Surrogate-model predictions

Within estimated r²SCAN+rVV10, TiB (210) covered by Ru (0001) (remark: this method has passed no lab check, and failed one on pairs that react) is found to have a separation work of 5.73 J/m^2.
AgCoO2 (0001) on a KErTe2 (11-20) substrate was studied in estimated r²SCAN+rVV10, where its ideal work of separation (W_sep) equals 1.55 J/m^2.
Within estimated r²SCAN+rVV10, SnTe (100) on a NaCl (100) substrate is found to have an ideal work of separation (W_sep) of 0.23 J/m^2.
Within estimated r²SCAN+rVV10, Pm-3m AuZn(111) on Fd-3m SrPd2(100) is found to have an ideal work of separation (W_sep) of 2.59 J/m^2.
Within estimated r²SCAN+rVV10, PrMg (111) on a CaTi2O4 (001) substrate is found to have an ideal work of separation (W_sep) of 1.81 J/m^2.
Pm-3m YbPd(110) on P-4m2 AlGaAs2(001) [zincblende (100)] was studied in estimated r²SCAN+rVV10 (remark: this method failed a lab check: work of separation), where its ideal work of separation (W_sep) equals 1.92 J/m^2.
Ca (100) on a SrS (100) substrate was studied in estimated r²SCAN+rVV10 (remark: this method failed a lab check: work of separation), where its ideal work of separation (W_sep) equals 0.5 J/m^2.
Within estimated r²SCAN+rVV10, Al(001) on Sc-ended ScB2(11−21) (aluminium diboride structure) (remark: this method has passed no lab check, and failed one on pairs that react) is found to have a separation work of 2.09 J/m^2.
CrO2 (101) on a PbCl2 (001) substrate was studied in estimated r²SCAN+rVV10 (remark: this method failed a lab check: work of separation), where its ideal work of separation (W_sep) equals 0.64 J/m^2.
YPd3 (110) on a SiO2 (001) [I-42d] substrate was studied in estimated r²SCAN+rVV10 (remark: this method failed a lab check: work of separation), where its ideal work of separation (W_sep) equals 2.22 J/m^2.
BaMoO4 (101) on a ScPO4 (100) substrate was studied in estimated r²SCAN+rVV10, where its ideal work of separation (W_sep) equals 0.64 J/m^2.
Within estimated r²SCAN+rVV10, FeNi3 (100) on a Ba2MgWO6 (100) substrate (remark: this method failed a lab check: work of separation) is found to have an ideal work of separation (W_sep) of 2 J/m^2.
R3m NiS(11-20) on Fm-3m NbC(100) was studied in estimated r²SCAN+rVV10, where its ideal work of separation (W_sep) equals 1.99 J/m^2.
Within estimated r²SCAN+rVV10, ZrSiO4 (100) on a Ba2ZnN2 (110) substrate is found to have an ideal work of separation (W_sep) of 0.75 J/m^2.
CaS (100) on a Ga2AsP (001) [zincblende (100)] substrate was studied in estimated r²SCAN+rVV10, where its ideal work of separation (W_sep) equals 0.84 J/m^2.
Within estimated r²SCAN+rVV10, NbIr (101) on an AlF3 (10-11) substrate (remark: this method failed a lab check: work of separation) is found to have an ideal work of separation (W_sep) of 0.97 J/m^2.
Within estimated r²SCAN+rVV10, SrCaGe (001) on a hexagonal MoTe2 (0001) substrate is found to have an ideal work of separation (W_sep) of 0.61 J/m^2.
Ti2N (110) covered by Pb (001) was studied in estimated r²SCAN+rVV10 (remark: this method has passed no lab check, and failed one on pairs that react), where its separation work equals 2.15 J/m^2.
Ag (111) on an YF3 (101) substrate was studied in estimated r²SCAN+rVV10 (remark: this method failed a lab check: work of separation), where its ideal work of separation (W_sep) equals 0.38 J/m^2.
Within estimated r²SCAN+rVV10, Li (100) on a NdScO3 (101) substrate (remark: this method failed a lab check: work of separation) is found to have an ideal work of separation (W_sep) of 1.4 J/m^2.
Within estimated r²SCAN+rVV10, TiB (101) on a ScAl3 (110) substrate is found to have an ideal work of separation (W_sep) of 3.46 J/m^2.
Within estimated r²SCAN+rVV10, Au2O3 (100) on an YOF (0001) substrate is found to have an ideal work of separation (W_sep) of 0.46 J/m^2.
Ti2AlC (0001) on an Yb (100) substrate was studied in estimated r²SCAN+rVV10, where its ideal work of separation (W_sep) equals 2.31 J/m^2.
YbSi2 (10-11) on a Sb2Te3 (0001) substrate was studied in estimated r²SCAN+rVV10 (remark: this method failed a lab check: work of separation), where its ideal work of separation (W_sep) equals 0.61 J/m^2.